Estimates for ideal, clean interfaces

formula  functional  remark  result
Ni₂B (101) [I4/mcm]/WS₂ (0001) [P6₃/mmc] interface  ML-predicted r²SCAN+rVV10  this method failed a lab check: work of separation  separation work 1.03 J m⁻²
NiGe (001) [Pnma]/AlInN₂ (110) [Pmc2₁] [wurtzite (10-10)] interface  ML-predicted r²SCAN+rVV10  this method failed a lab check: work of separation  separation work 2.59 J m⁻²
Ti₃B₄ (001) [Immm]/YCu₅ (10-10) [P6/mmm] interface  ML-predicted r²SCAN+rVV10  -  separation work 3.33 J m⁻²
ScAl₃ (110) [Pm-3m]/BiOBr (001) [P4/nmm] interface  ML-predicted r²SCAN+rVV10  this method failed a lab check: work of separation  separation work 0.55 J m⁻²
P4/mbm Hf3Ge2(100) on Pnma GeS(001)  ML-predicted r²SCAN+rVV10  this method failed a lab check: work of separation  separation work 2.97 J m⁻²
NbSi₂ (10-11) [P6₂22]/La₂O₂Te (101) [I4/mmm] interface  ML-predicted r²SCAN+rVV10  this method failed a lab check: work of separation  separation work 0.87 J m⁻²
P63/mmc PtSn(10-10) on I4/mcm Mo5Ge3(110)  ML-predicted r²SCAN+rVV10  -  separation work 2.42 J m⁻²
Y(0001) on VB(101) (CrB structure)  ML-predicted r²SCAN+rVV10  this method has passed no lab check, and failed one on pairs that react  ideal work of separation (W_sep) 3.18 J m⁻²
TiN (100) [Fm-3m]/Li (110) [Im-3m] interface  ML-predicted r²SCAN+rVV10  -  separation work 1.48 J m⁻²
V(110) on MoSi2(110) (molybdenum disilicide structure)  ML-predicted r²SCAN+rVV10  this method has passed no lab check, and failed one on pairs that react  ideal work of separation (W_sep) 4.9 J m⁻²
LaSb (100) [Fm-3m]/TiSi₂ (010) [Cmcm] interface  ML-predicted r²SCAN+rVV10  -  separation work 1.7 J m⁻²
Na (100) [Im-3m]/GeTe (111) [Fm-3m] interface  ML-predicted r²SCAN+rVV10  this method failed a lab check: work of separation  separation work 0.9 J m⁻²